Machine-learning estimates, not calculations

compound  theory  remark  work of separation [J/m²]
tetragonal FePt(001)/tetragonal AgTcO4(001) interface  estimated r2SCAN+rVV10  this method failed a lab check: work of separation  2.22
rhombohedral As(0001)/hexagonal BaAg5(0001) interface  estimated r2SCAN+rVV10  -  0.96